These calculated values have been blurred a little, so none is exact

HfZrO4 (HZO) [Pc, no. 7], complex of a La-on-Zr substitution and a Mg-on-Hf substitution, ordered mixed crystal by approximate HSE => binding energy (positive if they attract) (Fermi level at mid-gap) -0.05 eV
m-hafnium oxide, complex of a C-on-O substitution and a Sr-on-Hf substitution by approximate HSE (remark: C_O–Sr_Hf(+4) may not be converged; the host may rearrange around C_O(+6); C_O(+6) may not be converged) => binding energy (positive if they attract) (C_O(+6) + Sr_Hf(-2) → C_O–Sr_Hf(+4)) 3.53 eV
sapphire (alumina), complex of a F-on-O substitution and a Ge-on-Al substitution by approximate HSE (remark: some electrons of F_O–Ge_Al(-4) may be the host's own; some electrons of Ge_Al(-3) may be the host's own) => binding energy (positive if they attract) (F_O(-1) + Ge_Al(-3) → F_O–Ge_Al(-4)) 2.7 eV
wurtzite AlN [P63mc], Hf on Al's site next to a vacancy of Al by approximate HSE => transition level below conduction band (+1/0) 4.49 eV